TlAg2InS4 in I-4; ML-r2SCAN + SOC; SOC-induced valence-band spin splitting 0.5 meV
barium cobalt oxide (Ba₂Co₂O₅) in Cmce; ML-r2SCAN+U+rVV10; lowest energy among non-FM spin configurations, referenced to FM -113 meV per magnetic atom
Zr-Fe-Co-Bi compound Zr₂FeCoBi₂ in I-42d; ML-r2SCAN; estimated slope of E_g versus the natural logarithm of volume 0.0 eV
P63/mmc Ti(10-10) on I4/mmm Y2BiO2(001); ML-r2SCAN+rVV10; V_CPD -0.7 eV
Mg3BeTe4 in I-42m, (102) surface; ML-r2SCAN+rVV10; estimated surface electronic gap 2.7 eV
barium thallium phosphide (Ba₃Tl₂P₄) in C2/c, phosphorus interstitial, in the growth that favours it most; ML-r2SCAN with HSE06 band edges (remark: further charges may be stable); E_form at the VBM (q = -1) 1.8 eV
bismuth iron aluminum oxide (Bi₃FeAlO₇) in P6₃, at 300 K; ML-r2SCAN; lattice thermal conductivity 1.7 W/m-K
K₅NaNi₅(P₂O₇)₄ in P1; ML-r2SCAN+U; D_calc 3.3 g/cm3